Approximate values: calculated results with some random noise added.

With exchange and correlation described by approximate HSE06, the transition level above valence band (-1/-2) for the Zn_Ga–Zn_Ga complex in β-gallia (C2/m) is about 1.91 eV.
Approximate PBE0 | Ti on Si's site next to a vacancy of Si in β-Si3N4 (P63/m) (remark: Ti_Si–v_Si(0) can rearrange into a lower defect; the host may rearrange around Ti_Si–v_Si(0); the host may rearrange around Ti_Si–v_Si(-1); Ti_Si–v_Si can rearrange into a lower defect) | transition level above valence band (0/-1) | about 1.2 eV
System: Al on Si's site next to Si on C's site in 4H-SiC (P63mc); functional: approximate HSE06; transition level above valence band (+1/0): about 0.48 eV.
Using approximate PBE0, we find that the transition level above valence band (0/-1) for the Na_Ca–Na_Ca complex in fluorite calcium fluoride is about 2.3 eV.
The approximate r2SCAN transition level above valence band (+8/+6) for the C_O–V_O complex in monoclinic zirconium oxide (P21/c) (remark: C_O–v_O(+8) is lower with its parts further apart; the host may rearrange around C_O–v_O(+8); C_O–v_O(+8) may not be converged; C_O–v_O(+6) may not be converged) is about 1.0 eV.
Based on approximate HSE06, the transition level above valence band (+5/+3) for Ge on In's site next to N on O's site in bixbyite In2O3 (Ia-3) (remark: the host may rearrange around Ge_In–N_O(+5); Ge_In–N_O(+5) may not be converged) is estimated at about 0.5 eV.
In the case of Fe on Ga's site next to Zn on Ga's site in beta-Ga2O3 (C2/m), the transition level above valence band (0/-1) from approximate HSE06 is about 1.5 eV.
When the Ga_Zr–Ta_Zr complex in monoclinic zirconium oxide (P21/c) (remark: the host may rearrange around Ga_Zr–Ta_Zr(+2)) is treated with approximate PBE0, the transition level above valence band (+2/+1) is 1.08 eV.
In the case of the C_O–Ta_Hf complex in ordered Hf0.5Zr0.5O2 (Pc, modeled as an ordered alloy) (remark: some electrons of C_O–Ta_Hf(-5) may be the host's own), the transition level above valence band (-3/-5) from approximate r2SCAN is about 4.7 eV.
What does approximate r2SCAN give for the transition level above valence band (-2/-3) of the Ca_Zr–Ti_Zr complex in monoclinic zirconium oxide (P21/c)? about 4.16 eV.
With the approximate PBE0 functional, the transition level above valence band (+2/+1) for the C_O–Y_Zr complex in ordered Hf0.5Zr0.5O2 (Pc, modeled as an ordered alloy) works out to about 3.44 eV.
Based on approximate PBE0, the transition level above valence band (+3/+2) for the Si_Y–V_O complex in cubic yttrium(III) oxide is estimated at about 3.31 eV.
Evaluating the transition level above valence band (+2/+1) for the In_Hf–Si_Hf complex in m-hafnium dioxide (remark: the host may rearrange around In_Hf–Si_Hf(+1); the host may rearrange around In_Hf–Si_Hf(+2)) with approximate HSE06 gives about 0.10 eV.
This section concerns the S_N–V_Ga complex in wurtzite gallium(III) nitride (remark: S_N–v_Ga can rearrange into a lower defect), whose transition level above valence band (0/-1) in approximate r2SCAN is 1.57 eV.
Approximate r2SCAN | Nb on Hf's site in monoclinic HfO2 (P21/c) | transition level above valence band (0/-1) | 4.12 eV
Note on Na_Ca in alpha-calcium fluoride: transition level above valence band (+1/0) with approximate HSE06 is 1.1 eV.
